# Machine-learning estimates for known or invented materials

ML-r2SCAN+U predicts that orthorhombic As1 Ga2 Mn1 Se8 in #65 has a shear modulus of 20.8 GPa.